Output of a DFT surrogate for materials that may not exist (not first-principles results):

* C2 Mg1 N2 Zr3 [P-4m2]: ML-r²SCAN bulk modulus 220 GPa
* Cr4 S8 Sn1 [F-43m]: ML-r²SCAN+U+rVV10 bulk modulus 62 GPa
* O8 P2 Tl1 U1 [P-3m1]: ML-r²SCAN+U+rVV10 bulk modulus 46.1 GPa
* Cu2 Ge2 La1 Y1 [P-3m1]: ML-r²SCAN bulk modulus 90 GPa
* Co6 Ga6 Y1 [Immm]: ML-r²SCAN bulk modulus 138 GPa
* La2 O3 [P1]: ML-r²SCAN bulk modulus 106 GPa
* O8 Si3 Tl2 [P4bm]: ML-r²SCAN+U bulk modulus 77 GPa
* K5Y2Sc3Se10 [Pm-3n]: ML-r²SCAN bulk modulus 43.4 GPa
* Cu2 Mg1 Mn3 O8 [R-3m]: ML-r²SCAN+U bulk modulus 172 GPa
* Ag6 Mo1 O14 Sb2 Te1 [P-1]: ML-r²SCAN+rVV10 bulk modulus 90 GPa
* Ag1 K3 S2 [I4132]: ML-r²SCAN bulk modulus 19.5 GPa
* Ge4 Mn1 [I4/mmm]: ML-r²SCAN bulk modulus 73 GPa